Surrogate-model predictions

## anatase TiO2 (I41/amd), N on O's site next to interstitial Co
estimated HSE results
remark: shallow levels aren't counted
(8+/7+) CTL above the VBM: 1.09 eV

## wurtzite GaN (P63mc), Li on Ga's site next to Zr on Ga's site
surrogate HSE results
remark: shallow levels aren't counted
(0/1-) CTL above the VBM: 0.72 eV

## wurtzite ZnO, defect pair of indium on the zinc site and fluorine in an interstitial position (In_Zn–Fᵢ)
ML-HSE results
remark: shallow levels aren't counted
(1+/0) CTL above the VBM: 0.02 eV

## β-Ga₂O₃, defect pair of nitrogen on the oxygen site and silicon on the oxygen site (N_O–Si_O)
surrogate HSE results
remark: shallow levels aren't counted
(1+/1-) CTL above the VBM: 3.07 eV

## HfZrO4 (Pc), Re on Zr's site next to a vacancy of O, an ordered alloy
ML-estimated HSE results
remark: shallow levels aren't counted
(3-/5-) CTL above the VBM: 5.5 eV

## wurtzite BeO, defect pair of carbon on the oxygen site and strontium on the beryllium site (C_O–Sr_Be)
ML-predicted HSE results
remark: shallow levels aren't counted
(4+/3+) CTL above the VBM: 1.16 eV

## rock-salt MgO, defect pair of titanium on the magnesium site and zinc on the magnesium site (Ti_Mg–Zn_Mg)
estimated HSE results
remark: shallow levels aren't counted
(0/1-) CTL above the VBM: 6.24 eV

## wurtzite AlN (P63mc), Ge on Al's site next to Sn on Al's site
estimated HSE results
remark: shallow levels aren't counted
(2+/0) CTL above the VBM: 3.91 eV

## m-HfO₂, defect pair of aluminum on the hafnium site and strontium on the hafnium site (Al_Hf–Sr_Hf)
ML-estimated HSE results
remark: shallow levels aren't counted
(0/1-) CTL above the VBM: 0.8 eV

## cubic BAs (F-43m), La on B's site next to a vacancy of B
ML-HSE results
remark: shallow levels aren't counted
(1-/2-) CTL above the VBM: 1.35 eV

## InGaZnO₄ (P2/m, no. 10), defect pair of lanthanum on the indium site and zinc on the gallium site (La_In–Zn_Ga), an ordered alloy
ML-predicted HSE results
remark: shallow levels aren't counted
(0/1-) CTL above the VBM: 0.69 eV

## alpha-Al₂O₃ (R3̄c, no. 167), defect pair of lanthanum on the aluminum site and chlorine in an interstitial position (La_Al–Clᵢ)
estimated HSE results
remark: shallow levels aren't counted
(2+/1+) CTL above the VBM: 0.59 eV

## 2H-WSe2 (P63/mmc), Cl on Se's site next to K on W's site
surrogate HSE results
remark: shallow levels aren't counted
(0/1-) CTL above the VBM: 0.53 eV

## diamond cubic Si, defect pair of chromium in an interstitial position and iron in an interstitial position (Crᵢ–Feᵢ)
ML-HSE results
remark: shallow levels aren't counted
(2+/1+) CTL above the VBM: 0.43 eV

## m-ZrO₂, defect pair of lanthanum on the zirconium site and vanadium in an interstitial position
ML-HSE results
remark: shallow levels aren't counted
(3+/2+) CTL above the VBM: 0.26 eV

## cubic Y₂O₃, defect pair of oxygen on the yttrium site and chlorine in an interstitial position (O_Y–Clᵢ)
ML-estimated HSE results
remark: shallow levels aren't counted
(2-/3-) CTL above the VBM: 4.4 eV